Rough figures, taken from calculations and perturbed at random

approximate HSE06 run on m-HfO2, Ca_Hf-Sc_Hf complex (remark: the host may rearrange around Ca_Hf–Sc_Hf(0); the host may rearrange around Ca_Hf–Sc_Hf(-1)) finished: 0/-1 ionization level above the VBM = 1.6 eV
approximate HSE06 run on α-quartz SiO2, substitutional S on the O sublattice next to an O_i interstitial finished: complex binding energy with E_F at the conduction band's bottom = 1.07 eV
approximate HSE06 run on 4H-SiC, one P atom in place of a host Si atom as a nearest neighbour of C at an interstitial site finished: fixed-charge binding energy (q = +2) = -0.48 eV